Fm-3m LiF(100) on Fm-3m DyH2(111) was studied in ML-r2SCAN+rVV10 (remark: this method failed a lab check), where its work of separation equals 0.5 J/m². Within ML-r2SCAN+rVV10, tantalum nitride (10-10) (P-6m2) grown on trigonal neodymium oxyselenide (01-11) (remark: this method failed a lab check) is found to have a work of separation of 0.9 J/m². Within ML-r2SCAN+rVV10, tetragonal tin dioxide (100) grown on cubic NiMnSb(111) (remark: this method failed a lab check) is found to have a work of separation of 1.9 J/m². Within ML-r2SCAN+rVV10, Pnnm PtO2(010) on Pbca ZnAs(001) (remark: this method failed a lab check) is found to have a work of separation of 2.3 J/m². Within ML-r2SCAN+rVV10, P-3m1 AgScSe2(0001) on P4/nmm BaHCl(001) (remark: this method failed a lab check) is found to have a work of separation of 0.6 J/m². Within ML-r2SCAN+rVV10, cubic SrHg(100) grown on cubic cadmium fluoride (111) (remark: this method failed a lab check) is found to have a work of separation of 1.7 J/m². Within ML-r2SCAN+rVV10, hexagonal gallium nitride (11-20) grown on cubic vanadium dihydride (111), coincidence cell 2 (remark: this method failed a lab check) is found to have a work of separation of 1.8 J/m². monoclinic lanthanum tantalate (100) grown on chalcopyrite copper indium telluride (110) was studied in ML-r2SCAN+rVV10 (remark: this method failed a lab check), where its work of separation equals 0.6 J/m².